Estimates, from a fitted model

ML-estimated band-gap energy [eV]
Rb2Ge3(SbS5)2 = 2.4
Cs0.06Rb0.94TaF6 = 7.7
NaBi3Se5 = 0.41
BiOBr0.4I0.6 = 1.8
RbYZnTe3 = 1.8
Hg2PbI4 = 2.0
Tl3Sb2F9 = 4.3
Te2WSe7 = 1.0
ScErS3 = 2.2
Na2CaSb4O12 = 4.0
GdTlSSeO (P4/nmm, no. 129) = 1.3
IF3 = 3.1
Sr0.33Ge0.67S = 2.1
Mg3ZnCd6Te10 = 2.1
Ba2GeS0.6Te1.4Se2 (P21/m, no. 11) = 1.7
BaScCuSe3 = 1.6
BaGdAg0.1Cu0.9Se3 = 2.0
TbOF (P4/nmm, no. 129) = 6.3
Al1.5Sb0.5Se0.3 = 1.1
LaGdSeSO (P4/nmm, no. 129) = 2.5
KNi4(BO3)3 = 3.4
La3AsO5Br2 = 4.1
CaMo0.44W0.56O4 = 4.4
FeP3S9 = 2.2